Estimates, from a fitted model

# ML-estimated fusion temperature [K]; ML-estimated characteristic Debye temperature [K]; ML-estimated enthalpy of formation ΔH_f [eV/atom]; ML-estimated hardness [GPa]
Li₃La₄S₃Cl₉, 1100 264 -2.5 1.39
In₁₃Ge₄Te₂, 600 163 -0.12 1.71
LiCaF₃, 1200 548 -3.8 1.56
La5Bi3, 2000 173 -1.0 2.01
Yb₂C₃O₆, 1300 344 -2.2 5.4
PO, 590 298 -1.6 3.39
Na₂TiO₃, 1300 469 -2.7 3.75
Ca₀.₉Y₀.₁F₂.₂₈, 1400 474 -4.2 2.34
Sc₂₆Rh₈F₉, 1600 350 -1.7 5.9
La₂Al₃I₆Br₉, 620 116 -1.5 0.94
Rb₆Pr₂CuBr₁₄, 850 134 -1.9 0.77
In11Pd2, 570 180 -0.25 1.40
K₃EuI₆, 820 111 -1.6 0.62
Li2CdGeSe4, 1000 227 -0.9 1.84
TbNi₈Ge₆Sb₅, 1200 312 -0.37 6.2
H₂Cd, 450 243 0.17 1.34